* SrRhMoAl2 [I-4m2, tetragonal]: ML-DFT (r2SCAN) bare plasma frequency ωpl 3.3 eV